Estimated by a model fitted to DFT

Formula	Functional	Remark	Result
Pbcn Mo2C(010) on Fd-3m YNi2(110)	estimated r2SCAN+rVV10	-	ideal work of separation (W_sep) 4.3 J/m2
La(111) on Al-ended AlB2(0001) (aluminium diboride structure)	estimated r2SCAN+rVV10	this method has passed no lab check, and failed one on pairs that react	separation work 2.43 J/m2
Cr₃Si(111)/CoSi₂(111)	estimated r2SCAN+rVV10	-	ideal work of separation (W_sep) 5.09 J/m2
Mo(111)/NbSe₂(0001)	estimated r2SCAN+rVV10	-	ideal work of separation (W_sep) 2.26 J/m2
P63/mmc Ru2B3(10-10) on Pm-3m SrMg(110)	estimated r2SCAN+rVV10	-	ideal work of separation (W_sep) 2.64 J/m2
Pm-3m PdCu3(110) on R-3m B13C2(01-12)	estimated r2SCAN+rVV10	-	ideal work of separation (W_sep) 3.69 J/m2
Ac(110)/Ge(111)	estimated r2SCAN+rVV10	this method failed a lab check: work of separation	ideal work of separation (W_sep) 2.09 J/m2
bcc W(100)/RuSb₂(101)	estimated r2SCAN+rVV10	this method failed a lab check: work of separation	ideal work of separation (W_sep) 3.58 J/m2